Machine-learning estimates, not calculations

[ML-DFT-HSE06] 4H-SiC (P63mc), Pt on C's site next to interstitial H: binding energy of the complex (neutral pair from neutral constituents, positive = bound) = 2.26 eV
[ML-DFT-HSE06] alpha-quartz SiO2 (P3221), interstitial Na next to interstitial O: binding energy of the complex (neutral pair from neutral constituents, positive = bound) = 4.86 eV
[surrogate DFT-HSE06] monoclinic ZrO2 (P21/c, No. 14), Si atom occupying a Zr lattice site paired with a W atom occupying a Zr lattice site: binding energy of the complex (neutral pair from neutral constituents, positive = bound) = 0.13 eV
[ML-estimated DFT-HSE06] indium phosphide (InP), Ga atom occupying a P lattice site paired with an In-site vacancy: binding energy of the complex (Fermi energy at the conduction band edge, positive = bound) = 0.59 eV
[estimated DFT-HSE06] 2H-MoS2, Ge atom occupying a Mo lattice site paired with an interstitial Na atom: binding energy of the complex (Fermi energy at the conduction band edge, positive = bound) = 1.02 eV
[ML-estimated DFT-HSE06] monoclinic Ga2O3, Mg atom occupying a Ga lattice site paired with interstitial Ga: binding energy of the complex (neutral pair from neutral constituents, positive = bound) = 4.17 eV
[surrogate DFT-HSE06] CuAu-type In0.5Ga0.5As, Fe atom occupying an In lattice site paired with an In-site vacancy, an ordered alloy: binding energy of the complex ((Fe_In–V_In)[2-] formed from Fe_In[1-] + V_In[1-], positive = bound) = 0.02 eV
[estimated DFT-HSE06] cubic Y2O3, Ca atom occupying an Y lattice site paired with an interstitial Cl atom: binding energy of the complex ((Ca_Y–Cl_i)[2+] formed from Ca_Y[1+] + Cl_i[1+], positive = bound) = 0.83 eV
[surrogate DFT-HSE06] sinoite (Si2N2O), C atom occupying a N lattice site paired with an interstitial Na atom: binding energy of the complex (neutral pair from neutral constituents, positive = bound) = 4.34 eV
[estimated DFT-HSE06] 2H-WS2 (P63/mmc, No. 194), interstitial Cr atom paired with an interstitial Mn atom: binding energy of the complex ((Cr_i–Mn_i)[2+] formed from Cr_i[1+] + Mn_i[1+], positive = bound) = 0.17 eV
[estimated DFT-HSE06] indium gallium zinc oxide (InGaZnO4) (P2/m, No. 10), Ti atom occupying a Zn lattice site paired with an O-site vacancy, an ordered alloy: binding energy of the complex (Fermi energy at mid-gap, positive = bound) = -1.21 eV
[ML-predicted DFT-HSE06] monoclinic HfO2 (P21/c, No. 14), Na atom occupying a Hf lattice site paired with a Sn atom occupying a Hf lattice site: binding energy of the complex ((Na_Hf–Sn_Hf)[0] formed from Na_Hf[0] + Sn_Hf[0], positive = bound) = 0.31 eV
[estimated DFT-HSE06] gallium phosphide (GaP), Mg atom occupying a Ga lattice site paired with a Ga-site vacancy: binding energy of the complex ((Mg_Ga–V_Ga)[3-] formed from Mg_Ga[1-] + V_Ga[2-], positive = bound) = -0.37 eV
[ML-estimated DFT-HSE06] bixbyite In2O3 (Ia-3, No. 206), Mg atom occupying an In lattice site paired with an interstitial Li atom: binding energy of the complex ((Mg_In–Li_i)[0] formed from Mg_In[1-] + Li_i[1+], positive = bound) = 0.64 eV
[ML-estimated DFT-HSE06] magnesium oxide (MgO), Al atom occupying a Mg lattice site paired with a Re atom occupying a Mg lattice site: binding energy of the complex ((Al_Mg–Re_Mg)[0] formed from Al_Mg[1+] + Re_Mg[1-], positive = bound) = 0.59 eV
[estimated DFT-HSE06] gallium nitride (GaN), Be atom occupying a Ga lattice site paired with an interstitial Na atom: binding energy of the complex ((Be_Ga–Na_i)[0] formed from Be_Ga[1-] + Na_i[1+], positive = bound) = 0.85 eV
[ML-estimated DFT-HSE06] rutile TiO2 (P42/mnm, No. 136), Cl atom occupying an O lattice site paired with a Ta atom occupying a Ti lattice site: binding energy of the complex (neutral pair from neutral constituents, positive = bound) = -0.09 eV
[surrogate DFT-HSE06] Si, substitutional Pd dopant paired with an interstitial Co atom: binding energy of the complex (neutral pair from neutral constituents, positive = bound) = 1.2 eV
[ML-estimated DFT-HSE06] α-Al2O3 (R-3c, No. 167), Nb atom occupying an Al lattice site paired with an Al-site vacancy: binding energy of the complex ((Nb_Al–V_Al)[1-] formed from Nb_Al[2+] + V_Al[3-], positive = bound) = 3.12 eV
[ML-DFT-HSE06] cadmium telluride (CdTe), Ag atom occupying a Cd lattice site paired with an O atom occupying a Te lattice site: binding energy of the complex ((Ag_Cd–O_Te)[1-] formed from Ag_Cd[1-] + O_Te[0], positive = bound) = 0.2 eV
[ML-estimated DFT-HSE06] zinc telluride (ZnTe), Al atom occupying a Zn lattice site paired with a P atom occupying a Te lattice site: binding energy of the complex ((Al_Zn–P_Te)[0] formed from Al_Zn[1+] + P_Te[1-], positive = bound) = 0.67 eV
[ML-estimated DFT-HSE06] β-Si3N4, Re atom occupying a Si lattice site paired with an interstitial C atom: binding energy of the complex ((Re_Si–C_i)[1-] formed from Re_Si[0] + C_i[1-], positive = bound) = 2.44 eV
[surrogate DFT-HSE06] diamond-cubic Ge (Fd-3m), Bi on Ge's site next to Na on Ge's site: binding energy of the complex ((Bi_Ge–Na_Ge)[2-] formed from Bi_Ge[1+] + Na_Ge[3-], positive = bound) = 1.13 eV
[estimated DFT-HSE06] HfZrO4 (Pc), Ti on Hf's site next to W on Hf's site, an ordered alloy: binding energy of the complex ((Ti_Hf–W_Hf)[4-] formed from Ti_Hf[1-] + W_Hf[3-], positive = bound) = -0.15 eV